Estimates, from a fitted model

# ML-estimated hardness [GPa]
Ta2Cd: 3.27
Ti3Ir4 [Immm]: 8.4
ZrRh2: 7.0
ErNi4Cd: 5.5
HfNbTaTiVN5 [Fm-3m, no. 225]: 18.2
V3B: 16.9
DyTaIn5: 2.22
GaCo2Rh: 4.14
NiMnCoPt [Fm-3m, no. 225]: 2.37
NiPRh: 3.54
Ta0.95I0.05: 3.75
Ti0.56W0.44C: 33.2
Sm2Ge2O7: 8.3
ScRh3B0.1C0.9: 5.0
Sc3Al5O12: 16.5
C6Li14ON6: 3.19